Estimates, from a fitted model

Columns: ML-estimated bulk modulus [GPa]; ML-estimated fusion temperature [kelvins]; ML-estimated shear modulus [GPa]; ML-estimated heat conductivity [W/(m K)]; ML-estimated heat of formation [eV/atom]
In0.1Ga0.9As 72 1300 43.2 11.9 -0.39
Ba2SrAl8TeS14 37.7 1500 20.6 0.95 -1.64
Bi2Li3P4Y2 54 1200 31.4 3.91 -0.87
DySe (dysprosium monoselenide) 84 2500 36.1 20.8 -2.08
MgGeP2 (magnesium germanium phosphide) 71 1300 32.9 21.5 -0.41
Os2Mo2.88Nb0.12 320 2400 122 15.7 0.00
Ca2V2S3O15 55 1200 35.5 2.45 -2.26
Ca3P2S8 40.9 1300 20.1 1.71 -1.39